# Estimates from a network trained on simulations for known or invented materials

* GaSbSe [Pbam, orthorhombic], at T = 300 K: ML-r²SCAN cutoff frequency for 50% of the phonon heat transport 34.8 cm^-1